Within ML-r2SCAN meta-GGA, the (010) facet of Cu10 Ni24 Si7 (No. 8) is found to have a surface energy of 2.10 J/m2. a ZnCdTe (Zn content 56.25%)/ZnCdSe (Zn content 18.75%) heterostructure on ZnTe(001) was studied in ML-HSE06+SOC (remark: this method failed a lab check), where its electron barrier from the first layer into the second equals -0.98 eV.